ML-HSE06 on a learned potential's paths gives Sn vacancy migration in SnAs2Te4 (space group No. 166) (ion charge: 2, path: the easiest) an activation barrier for hopping of 1.6 eV.
ML-r2SCAN with HSE06 band edges predicts that Pr_Mg in MgMoO4·H2O (space group No. 2) (Δμ at the growth limit of lowest defect ΔHf) (remark: further charges may be stable) has a midgap formation energy of 1.1 eV.
ML-HSE06 gives Mg on Al's site in AgAl3As2Se2 (space group P-4m2) (remark: further charges may be stable) a (-/0) charge transition level above the VBM of 0.1 eV.
ML-r2SCAN with hybrid band edges predicts that a-Hf0.7Ta0.3O2.15/Ge (remark: a learned potential made the glass; this method failed a lab check) has an electron injection barrier of 2.3 eV.